Surrogate-model predictions

Ge [Fd-3m], Ni migration by the vacancy mechanism, diamond-cubic, on Ge's site, paired with a vacancy of Ge, charge +1
functional: surrogate DFT-r2SCAN
migration barrier: 0.83 eV

ZnTe [F-43m], Au migration by the interstitial mechanism, zinc-blende, charge +1
functional: surrogate DFT-HSE06
migration barrier: 0.43 eV

Al2O3 [R-3c, rhombohedral], interstitial N (N_i) diffusion, corundum, singly negative
functional: ML-DFT-r2SCAN
migration barrier: 1.84 eV

SiC [P63mc], Li migration by the vacancy mechanism, 4H, on C's site, paired with a vacancy of C, charge -3
functional: estimated DFT-HSE06
migration barrier: 4.1 eV

TiC [Fm-3m, cubic], migration of the Zr_Ti–V_Ti pair, rock-salt
functional: ML-estimated DFT-r2SCAN
migration barrier: 5.11 eV

ZrSiO4 [I41/amd, tetragonal], interstitial Ta (Ta_i) diffusion, zircon-type, net charge +5
functional: ML-predicted DFT-r2SCAN
migration barrier: 1.06 eV

Ga2O3 [C2/m, monoclinic], interstitial He (He_i) diffusion, β-phase, doubly positive
functional: ML-estimated DFT-r2SCAN
migration barrier: 0.86 eV

TiO2 [P42/mnm, tetragonal], interstitial H (H_i) diffusion, rutile, singly negative
functional: ML-predicted DFT-r2SCAN
migration barrier: 0.79 eV